ML estimates (not simulated directly).

Within ML-DFT (r2SCAN), BaAg3Au [I4mm] is found to have an electronic DOS at the Fermi energy of 0.32 per eV per atom. Within ML-DFT (r2SCAN), Co₃PtSi₄Y₂ [P4̄m2] is found to have an electronic DOS at the Fermi energy of 0.44 per eV per atom.